Machine-learning estimates, not calculations

compound, functional, remark, work of interfacial separation [J/m²]
Ta (100)/TiO2 (100) (P42/mnm), ML-predicted r²SCAN+rVV10, this method failed a lab check: work of separation, 2.49